hexagonal elpasolite Cs2NaGaF6
functional: ML-r2SCAN shifted to the HSE06 gap
static refractive index n(0): 1.487